At the ML-DFT (r2SCAN) level, monoclinic CsTe₃PdSe₂ (space group C2/c) shows an ion-clamped dielectric constant of 12.7.